Y6Si3SeS2 in No. 12, neutral yttrium vacancy, Y-rich by ML-DFT-r2SCAN → defect formation enthalpy ΔH_f 4.81 eV
N5PtZn2 in No. 115, neutral zinc vacancy, Zn-rich by ML-DFT-r2SCAN → defect formation enthalpy ΔH_f 1.82 eV